All values below are estimates from a machine-learned model of what the named method would give, not calculations or measurements. Some random noise has been added.

For the bismuth–phosphorus complex (Bi_O–P_N) in sinoite (disilicon dinitride oxide), we find the ML-estimated HSE06 binding energy Eb (neutral defects, energy released on pairing) to be 0.0 eV.
Note on a vacant oxygen site next to a vanadium interstitial in monoclinic zirconium dioxide (P21/c): Eb (neutral pair from neutral constituents, positive = bound) with ML-estimated HSE06 is 1.1 eV.
Modelling the complex formed by the niobium interstitial and a chlorine-on-tellurium substitution in zinc-blende ZnTe with ML-estimated HSE06, one finds that the binding energy (positive if they attract) (between neutral defects) is about 0.4 eV.
For Cl on Sb's site next to Zn on Ga's site in zinc-blende GaSb (F-43m), the binding energy (positive if they attract) (between neutral defects) at the ML-estimated HSE06 level of theory is about 1.7 eV.
ML-estimated HSE06 predicts the binding energy (neutral pair from neutral constituents, energy cost of separating the pair) for the P_As–Niᵢ pair in CuAu-I ordered InGaAs₂ (ordered mixed crystal) to be 0.5 eV.
For reference, the ML-estimated HSE06 binding energy of the complex (> 0 is attractive) for neutral defects for Au substituting for Hf next to Sn substituting for Hf (Au_Hf–Sn_Hf) in hafnon (HfSiO4) is 0.5 eV.
We report the ML-estimated HSE06 E<sub>b</sub> (positive = bound) for neutral pair from neutral constituents for Zr on B's site next to interstitial H in BN (F-43m) as 0.90 eV.
Result for interstitial Au next to interstitial Cr in monoclinic HfO2 (P21/c), ML-estimated HSE06 level, E_bind for neutral pair from neutral constituents (> 0 is attractive): 2.62 eV.
The ML-estimated HSE06 data give the pair binding energy (energy released on pairing) for neutral pair from neutral constituents for P on Si's site next to Ti on Si's site in 3C-SiC (F-43m) as 1.2 eV.
The binding energy (neutral pair from neutral constituents, positive = bound) for the complex formed by a Br substitutional on O and the Zn interstitial in rutile SnO2, according to ML-estimated HSE06, is -0.39 eV.
For the Bi_F-Au_i associate in calcium difluoride (Fm-3m, #225), the E_bind for neutral defects (positive means attraction) expected from ML-estimated HSE06 is 1.4 eV.
Method: ML-estimated HSE06; property: E_bind for neutral pair from neutral constituents (> 0 is attractive); structure: a S vacancy neighboring a Re atom occupying a W lattice site (V_S–Re_W) in 2H-tungsten disulfide; value: 0.8 eV.
In this work, the pairing energy (isolated neutral defects minus neutral pair, positive if bound) for the first-neighbour pair formed by Zn on the Mo sublattice and Ta at a site normally held by Mo in ML MoSe2 at the ML-estimated HSE06 level is about 0.56 eV.
Property: pair binding energy (> 0 is attractive) for neutral defects; system: bromine on the oxygen site complexed with boron on the aluminum site in alpha-Al2O3; ML-estimated HSE06 value: 2.0 eV.
The entry for the Bi_Si–Cr_Si center in β-N₄Si₃ (P6₃/m, No. 176) records the ML-estimated HSE06 binding energy (positive if they attract) (between neutral defects) as 4.9 eV.
